Surrogate-model predictions for materials that may not exist (not simulated directly).

* Ti3Ir2Ga intermetallic (P4/mmm), neutral V_{Ir}, Ir-rich: ML-r2SCAN formation energy 2.28 eV
* Hg2Cd2BeTe5 (mercury cadmium beryllium telluride) (I-4m2), neutral V_{Hg}, Hg-rich: ML-r²SCAN+rVV10 formation energy 1.21 eV
* Cs2Se (P42/mnm), neutral Se vacancy, Se-rich: ML-r2SCAN formation energy 4.04 eV
* BiGaSe3 (bismuth gallium selenide) (R3m), neutral V_{Se}, Se-rich: ML-HSE06+D3 formation energy 1.65 eV